Estimates, from a fitted model

Columns: ML-estimated highest zone-center phonon frequency [meV]; ML-estimated Debye θ [K]; ML-estimated thermal conductivity [W/(cm K)]; ML-estimated formation energy [eV/atom]; ML-estimated mean atomic volume [Å³]
ZrTl₂MoPCl₇: 57.9 150 0.0055 -1.36 26.9
La₂TeO₅: 90.1 312 0.0194 -2.89 16.72
RbNaPtN2: 111 224 0.0283 -0.21 18.71
Ca₀.₃₃P₀.₁₂V₁.₈₈O₅: 131 471 0.0223 -2.55 12.83
gadolinium lead tungsten oxide Gd₆Pb₁₀W₂O₃₁: 89.6 289 0.0119 -2.18 14.50
Ge0.7Sn0.3: 34.0 290 0.078 0.03 25.9
Dy2Y2W6O19: 101 409 0.0296 -2.77 12.41
AgS2: 59.6 238 0.091 -0.09 19.64
SiSO4: 148 429 0.054 -2.08 12.85
lithium magnesium gallium sulfide Li₂Mg₃GaS₈: 57.5 367 0.0160 -1.24 19.35
yttrium copper bismuth phosphide Y₂Cu₆Bi₃P₁₀: 47.8 288 0.055 -0.37 18.81
Ge₀.₃₅Sn₀.₆₅S: 38.8 234 0.0097 -0.48 23.2
lanthanum neodymium gold oxide La₈Nd₄Au₂O₂₁: 78.6 352 0.0193 -3.27 15.61
hafnium indium carbide Hf₅In₂C₃: 72.0 383 0.358 -0.87 16.40
strontium tantalum nitride Sr₅TaN₅: 88.8 308 0.0203 -1.08 19.27
Cs3La2Br9: 20.2 136 0.0050 -2.26 37.9